Surrogate-model predictions

bismuth(0001) on yttrium orthovanadate (110) by ML-predicted r²SCAN+rVV10 (remark: this method failed a lab check: a work of adhesion's change between two substrates) → reversible work per unit area to separate the interface into two free surfaces 0.29 J/m^2
ruthenium aluminide (110) on VSi-ended trivanadium silicide (001) by ML-predicted r²SCAN+rVV10 (remark: this method has passed no lab check, and failed one on pairs that react) → reversible work per unit area to separate the interface into two free surfaces 4.63 J/m^2
bismuth(0001) on molybdenum mononitride (10−10) by ML-predicted r²SCAN+rVV10 (remark: this method has passed no lab check, and failed one on pairs that react) → reversible work per unit area to separate the interface into two free surfaces 0.75 J/m^2
BiTi8O7(010) on a hafnium tritelluride (001) substrate by ML-predicted r²SCAN+rVV10 → work per unit area to separate the interface into two free surfaces 1.25 J/m^2
thorium monophosphide (100) on a KSnAs(10-10) substrate by ML-predicted r²SCAN+rVV10 (remark: this method failed a lab check: work of separation) → work per unit area to separate the interface into two free surfaces 0.86 J/m^2
Ir3Si(001) on a HfMo2(100) substrate by ML-predicted r²SCAN+rVV10 → work per unit area to separate the interface into two free surfaces 6.19 J/m^2
CdZnTe2(100) [zincblende (110)] on a rhombohedral lanthanum aluminate (11-20) substrate by ML-predicted r²SCAN+rVV10 → work per unit area to separate the interface into two free surfaces 0.62 J/m^2
Pt3Ge(112) on a Ca3BiN(110) substrate by ML-predicted r²SCAN+rVV10 (remark: this method failed a lab check: work of separation) → work per unit area to separate the interface into two free surfaces 2.1 J/m^2
bismuth telluride (0001) on a strontium oxide (100) substrate by ML-predicted r²SCAN+rVV10 → work per unit area to separate the interface into two free surfaces 0.36 J/m^2
magnesium germanium phosphide (100) on a TiP2S6(100) substrate by ML-predicted r²SCAN+rVV10 → work per unit area to separate the interface into two free surfaces 0.58 J/m^2
zirconium digermanide (010) on a Nb3Te(111) substrate by ML-predicted r²SCAN+rVV10 → work per unit area to separate the interface into two free surfaces 3.67 J/m^2
SrPd2(110) on a magnesium(0001) substrate by ML-predicted r²SCAN+rVV10 → work per unit area to separate the interface into two free surfaces 2.3 J/m^2
Cmcm YGe(001) on R-3m PtCoO2(0001) by ML-predicted r²SCAN+rVV10 → work per unit area to separate the interface into two free surfaces 4.73 J/m^2
cobalt disilicide (111) on a lithium arsenide (0001) substrate by ML-predicted r²SCAN+rVV10 (remark: this method failed a lab check: work of separation) → work per unit area to separate the interface into two free surfaces 0.9 J/m^2
LuRh2(110) on a HfRu(100) substrate by ML-predicted r²SCAN+rVV10 → work per unit area to separate the interface into two free surfaces 5.25 J/m^2
Rh(111) on C-ended Ti3AlC(001) (antiperovskite structure) by ML-predicted r²SCAN+rVV10 (remark: this method has passed no lab check, and failed one on pairs that react) → reversible work per unit area to separate the interface into two free surfaces 4.66 J/m^2
indium(001) on a BaAu2O4(112) substrate by ML-predicted r²SCAN+rVV10 (remark: this method failed a lab check: work of separation) → work per unit area to separate the interface into two free surfaces 2.96 J/m^2
OsAl2(001) on a RbLaS2(0001) substrate by ML-predicted r²SCAN+rVV10 → work per unit area to separate the interface into two free surfaces 0.16 J/m^2
Ir3Si(101) on a magnesium stannide (110) substrate by ML-predicted r²SCAN+rVV10 (remark: this method failed a lab check: work of separation) → work per unit area to separate the interface into two free surfaces 2.86 J/m^2
divanadium carbide (010) on a TiRu(100) substrate by ML-predicted r²SCAN+rVV10 → work per unit area to separate the interface into two free surfaces 4.67 J/m^2
Fm-3m Ir(110) on Fm-3m LaTe(100) by ML-predicted r²SCAN+rVV10 → work per unit area to separate the interface into two free surfaces 2.95 J/m^2
sodium(110) on a dititanium carbide (100) substrate by ML-predicted r²SCAN+rVV10 → work per unit area to separate the interface into two free surfaces 1 J/m^2
Fm-3m CdF2(111) on C2/c Ta2O5(110) by ML-predicted r²SCAN+rVV10 → work per unit area to separate the interface into two free surfaces 0.98 J/m^2
Pm-3m LaSn3(110) on P-43m Cu3NbSe4(110) by ML-predicted r²SCAN+rVV10 (remark: this method failed a lab check: work of separation) → work per unit area to separate the interface into two free surfaces 1.25 J/m^2
barium oxide (100) on a Ba2BiSbO6(10-14) substrate by ML-predicted r²SCAN+rVV10 → work per unit area to separate the interface into two free surfaces 0.58 J/m^2
Ca4Bi2O(001) on a zinc selenide (110) substrate by ML-predicted r²SCAN+rVV10 → work per unit area to separate the interface into two free surfaces 0.41 J/m^2
ThNi2(10-11) on a lanthanum nitride (100) substrate by ML-predicted r²SCAN+rVV10 (remark: this method failed a lab check: work of separation) → work per unit area to separate the interface into two free surfaces 1.77 J/m^2
SrHg(110) on a strontium stannate (010) substrate by ML-predicted r²SCAN+rVV10 (remark: this method failed a lab check: work of separation) → work per unit area to separate the interface into two free surfaces 2.16 J/m^2
lutetium nitride (100) on a Ca4Bi2O(001) substrate by ML-predicted r²SCAN+rVV10 → work per unit area to separate the interface into two free surfaces 0.71 J/m^2
niobium-tin(100) on a cubic zinc sulfide (100) substrate by ML-predicted r²SCAN+rVV10 (remark: this method failed a lab check: work of separation) → work per unit area to separate the interface into two free surfaces 2.5 J/m^2
magnesium(0001) on zinc fluoride (110) by ML-predicted r²SCAN+rVV10 (remark: this method failed a lab check: a work of adhesion's change between two substrates) → reversible work per unit area to separate the interface into two free surfaces 1.19 J/m^2
I4/mmm TiAl3(001) on P42/nmc HfO2(100) by ML-predicted r²SCAN+rVV10 (remark: this method failed a lab check: work of separation) → work per unit area to separate the interface into two free surfaces 1.67 J/m^2